# Predictions of a model fitted to DFT for real and hypothetical materials (not simulated directly)

With ML-r²SCAN, we obtain for La2Ni9Al16 (Immm) a ρλ product along the least favorable axis of 47 ×10⁻¹⁶ Ω m².
With ML-r2SCAN+rVV10 with HSE06 band edges, we obtain for Pm-3m TlCl(110) on R3m InSe(0001) an Ec(TlCl) - Ec(InSe) of 0.9 eV.
With ML-r²SCAN, we obtain for Ba3Ag2Sn2 (Immm, No. 71) a V/N of 36 Å³ per atom.
With ML-r2SCAN shifted to the HSE06 gap+SOC, we obtain for CsSr2Br5 (Immm, No. 71) an optical constant n at 589 nm of 1.8.
With ML-r²SCAN, we obtain for Nb20In2Ga3Fe5Sb10 (I4/mmm) a light transmittance τv of a 10 nm layer of 20 %.
Calculations on FeSb2Te4 (Pnma, No. 62) with ML-r2SCAN shifted to the HSE06 gap yield a threshold energy for direct absorption of 10 per micrometer of 1.3 eV.
Calculations on MnSb4SeS6 (C2/m, No. 12) with ML-r2SCAN+rVV10 shifted to the HSE06 gap yield a direct absorption coefficient at 589 nm of 30 per μm.
Calculations on Rb2SeO3 (P21/c, No. 14) with ML-r²SCAN yield a ΔE to next CB of 0.0 eV.
With ML-r²SCAN, we obtain for Ta3Ti30Al25Sb2 (P2/m, No. 10) a reflectivity at 450 nm of 50 %.
With ML-r2SCAN+SOC, we obtain for C9H14AgNb3O5 (P-1, No. 2) a CB spin splitting of 0 meV.
Calculations on RhSi12S11O54 (P1) with ML-r2SCAN+rVV10 yield a ρ of 2.8 g/cm3.
Calculations on Y6PC2O3 (C2, No. 5) with ML-r²SCAN yield a C44 of 86 GPa.
Calculations on La12Al2Sn14IrPd7 (C2/m, No. 12) with ML-r²SCAN yield a reflectivity at 450 nm of 47 %.
With ML-r²SCAN, we obtain for In3Mo2S6 (I4/mmm, No. 139) a ρλ product along the least favorable axis of 173 ×10⁻¹⁶ Ω m².
With ML-r2SCAN shifted to the HSE06 gap+SOC, we obtain for Ag3LaSb2S6 (P-1, No. 2) a threshold energy for direct absorption of 1 per micrometer of 2.2 eV.
Calculations on Ag2MgSAt2 (Cmc21, No. 36) with ML-r2SCAN+rVV10 yield a predicted ∂Eg/∂(ln V) of -1.6 eV.
Calculations on Zr8Al4Ge18Os21 (R-3m, No. 166) with ML-r²SCAN yield a reflectivity at 633 nm of 48 %.
With ML-r2SCAN+rVV10 shifted to the HSE06 gap, we obtain for KNaCl6 (P-1) a direct absorption coefficient at 589 nm of 0 per μm.
Calculations on SrCuCr2O8 (P-3m1) with ML-r²SCAN yield a ρ of 3.8 g/cm3.
Calculations on ZnAl2Si2 (P-6m2, No. 187) with ML-r²SCAN yield a reflectivity at 633 nm of 62 %.
With ML-r²SCAN, we obtain for Mg2Al9In4Pd6 (Pmc21) an imaginary part of the interband dielectric function at 0.5 eV of 99.
With ML-r2SCAN shifted to the HSE06 gap+SOC, we obtain for (SF3)(BF4) (trifluorosulfonium tetrafluoroborate) (R3m, No. 160) a birefringence at 589 nm of 0.06.
With ML-r²SCAN, we obtain for a (100) slab of Ag2ZnSiSe2S2 (C2, No. 5) an average surface stress (fxx + fyy)/2 (positive in tension) of 0.0 N/m.
With ML-r²SCAN, we obtain for Ca3Sc3CoPt9 (P-3m1, No. 164) a reflectivity at 550 nm of 54 %.
With ML-r2SCAN+rVV10, we obtain for amorphous As32W29S39 (remark: a learned potential made the glass) a ⟨CN⟩ of 5.
Calculations on Ba2Cu3ZnMn2Se8 (Cm) with ML-r²SCAN yield an abs((N_↑ − N_↓)/(N_↑ + N_↓)) at EF of 38 %.
With ML-r²SCAN, we obtain for CaYTiAg2B3 (P21/m, No. 11) a lowest plasma frequency ωp of 2.0 eV.
With ML-r²SCAN, we obtain for YSc6Hf2 (P-6m2, No. 187) an E_coh of 4.5 eV per atom.
Calculations on USb2H3Se6 (R3m, No. 160) with ML-r2SCAN+rVV10 shifted to the HSE06 gap yield a predicted absorption edge offset above Eg of 0.19 eV.
Calculations on BaGa9Pt2 (I41/amd, No. 141) with ML-r²SCAN yield a formation enthalpy with spin-orbit coupling of -0.4 eV per atom.
With ML-r²SCAN, we obtain for YGaAu4 (P4/mmm) a net spin moment of 0.00 μB/atom.
With ML-r2SCAN+rVV10 shifted to the HSE06 gap, we obtain for Ba3In2Se6 (C2/c) a long-wavelength limit of the optical refractive index n∞ of 2.4.